Output of a DFT surrogate (not simulated directly)

ML-r2SCAN+rVV10 with HSE06 band edges run on Zn(0001) on La-ended La2SiO5(010) (X1 oxyorthosilicate structure) finished: Schottky barrier to the conduction band = 2.3 eV